These calculated values have been blurred a little, so none is exact

Within approximate HSE06, H_int with charge -1 in SiO2 (P3221) (α-quartz) is found to have an activation energy for migration (along [0 0 1]) of 0.07 eV. W(i), q = +2 in ZrSiO4 (I41/amd) (zircon-type, unpaired electrons: 2) was studied in approximate HSE06 (remark: If the spin changes on the way, to 0 unpaired electrons, the barrier in r2SCAN could be as low as 0.99 eV; If the spin changes on the way, to 0 unpaired electrons, the barrier in HSE06 could be as low as 1.05 eV), where its migration barrier (along [0 0 1]) equals 1.31 eV. Te hopping via vacancies in SiC (F-43m) (3C, on Si's site, paired with a vacancy of Si, charge +1, unpaired electrons: 1) was studied in approximate HSE06, where its migration barrier (in all three dimensions) equals 6.1 eV. Within approximate r2SCAN, substitutional Nb on the Cu sublattice diffusing with a Cu vacancy in Cu (fcc) is found to have an activation energy for migration (in all three dimensions) of 0.62 eV.